Predictions of a model fitted to DFT for known or invented materials

At the ML-HSE06 hybrid DFT level, Cl on O's site in SrMoO4 [I41/a] (remark: further charges may be stable) shows a transition level above valence band (+1/0) of 3.4 eV.

According to ML-r2SCAN with HSE06 band edges, VB on Ga2AsP(001) (remark: this method failed a lab check) has an electron barrier of 1.0 eV.